{"formula": "HoCoNi", "sg": "Pnma", "case": "(201) surface", "xc": "ML-r2SCAN", "E_vac − EF [eV]": 3.47}
{"formula": "Te", "sg": "P3₁21", "case": "iodine substitutional (ITe)", "xc": "ML-HSE06", "remark": "further charges may be stable", "donor level (0/+) above Ev [eV]": 0.61}
{"formula": "BaMg₂Ge₂O₇", "sg": "Pnma", "xc": "ML-r2SCAN, quasi-harmonic to first order", "r2SCAN-calculated average linear thermal expansivity at T = 300 K [ppm/°C]": 11.0}
{"formula": "Mg2NiSi", "sg": "R3m", "xc": "ML-r2SCAN", "plasma frequency [eV]": 5.62}
{"formula": "non-crystalline tin germanium gallium oxide (Ge/(Sn+Ge+Ga) = 0.32, Ga/(Sn+Ge+Ga) = 0.28)", "xc": "ML-r2SCAN+rVV10", "remark": "a learned potential made the glass", "formation energy [eV atom⁻¹]": -1.77}
{"formula": "AlHoMgSe₃", "sg": "Cmcm", "xc": "ML-HSE06", "optical permittivity ε_opt": 6.66}
{"formula": "Ag (111)/PbWO₄ (001) interface", "xc": "ML-r2SCAN+rVV10", "remark": "this method failed a lab check", "interfacial work of separation [J/m²]": 0.53}
{"formula": "CaMoO₄", "sg": "P2₁/m", "xc": "ML-r2SCAN", "bulk modulus [GPa]": 63}
{"formula": "MgNpCl₆", "sg": "R3̄", "xc": "ML-r2SCAN+rVV10", "hole effective mass [m_e]": 14.6}
{"formula": "Li₃AsF₆", "sg": "P6̄", "xc": "ML-r2SCAN+rVV10", "hole effective mass [m_e]": 6.6}
{"formula": "Hg0.375Cd0.625S/In0.8125Al0.1875P on MgS0.3125Se0.6875(001)", "xc": "ML-HSE06+SOC", "remark": "this method failed a lab check", "barrier height for holes going from Hg₀.₃₇₅Cd₀.₆₂₅S to In₀.₈₁₂₅Al₀.₁₈₇₅P [eV]": -0.48}
{"formula": "InGa₇N₈ (100)", "sg": "F4̄3m", "case": "from the bulk band edges", "xc": "ML-r2SCAN", "ionization energy [eV]": 5.41}
{"formula": "La2Sn2O7", "sg": "Fd-3m", "case": "neutral La vacancy, La-rich", "xc": "ML-r2SCAN", "formation energy E_f [eV]": 14.38}
{"formula": "BiAlO3/AgTaO3 on PbSn0.5Ti0.5O3(001)", "xc": "an ML model of a dielectric-dependent hybrid+SOC", "remark": "this method failed a lab check", "barrier height for holes going from BiAlO₃ to AgTaO₃ [eV]": -0.03}
{"formula": "PtAl₂ in contact with diamond (110)", "xc": "ML-r2SCAN", "interfacial energy [J/m²]": 4.11}
{"formula": "amorphous Nb67Si33 oxide", "xc": "ML-r2SCAN with HSE06's shift", "remark": "a learned potential made the glass; this method failed a lab check", "estimated Eg (Tauc) [eV]": 4.37}